Estimates from a network trained on simulations for materials that may not exist.

We ran ML-r²SCAN+D4 on Y<sub>6</sub>C<sub>2</sub>Si(20-1) surface (space group C2/m) and found that its electron work function is 3.7 eV.